Surrogate-model predictions for known or invented materials (not calculations):

With ML-r²SCAN+rVV10 with HSE06 band edges, we obtain for a HfB12(110) [Fm-3m] contact to NaMgAs(101) [P4/nmm] (remark: this method failed a lab check) an electron Schottky barrier of 0.66 eV. Calculations on the Zn0.625Mg0.375O–Ga0.75In0.25N heterointerface on GaN(0001) with ML-HSE06+SOC (remark: this method failed a lab check) yield a valence band offset (first layer relative to the second layer) of -0.50 eV. Calculations on Ti3Zn (001) (Pmmn) with ML-r²SCAN yield a specific surface energy of 1.92 J m⁻². With ML-r²SCAN+rVV10 with HSE06 band edges, we obtain for Pbam PbZrO3(100) on F-43m InSb(111)A a valence band offset (film relative to the substrate) of -1.59 eV. Calculations on Ti2MgBa3O8 (P-3) with ML-r²SCAN yield a hole effective mass of 5.8 mₑ. Calculations on V3Nb6O11 (Cm) with ML-r²SCAN+U yield an E_form of -2.43 eV atom⁻¹. With ML-r²SCAN on a learned potential's paths, we obtain for Co vacancy (Vac_Co) diffusion in CoO (Fm-3m) (ion charge: 2, path: the easiest) a migration barrier of 1.11 eV. Calculations on Bi(0001) on IrO2(100) (rutile structure) with ML-r²SCAN+rVV10 (remark: this method failed a lab check) yield a separation work of 1.43 J m⁻². Calculations on glassy Ge24S31Te45 with ML-r²SCAN+rVV10 (remark: a learned potential made the glass) yield an elastic modulus of 18.5 GPa. With ML-r²SCAN with HSE06's shift, we obtain for glassy Ge56Se32Ti12 (remark: a learned potential made the glass; this method failed a lab check) an estimated optical band gap (Tauc) of 0.84 eV. Calculations on ThSrLi2F8 (I-4) with ML-r²SCAN yield a hole effective mass of 13.4 mₑ. Calculations on Ru2Ac3O10 (C2/m) with ML-r²SCAN yield an incompressibility of 128 GPa. Calculations on Co and Fe on each other's sites in Co2FeGe (Fm-3m) (charge: 0) with ML-r²SCAN yield an energy required to interchange two atoms on nearby lattice sites of 0.86 eV. With ML-r²SCAN+rVV10, we obtain for glassy Ge30S33Sb37 (remark: a learned potential made the glass) a volumetric mass density of 4.73 g cm⁻³. With ML-r²SCAN+rVV10, we obtain for VTaC2N6 (P-1) a hole effective mass of 1.79 mₑ. Calculations on Ir3ScCa2 (P63/mmc) with ML-r²SCAN yield a Drude plasma frequency of 3.41 eV.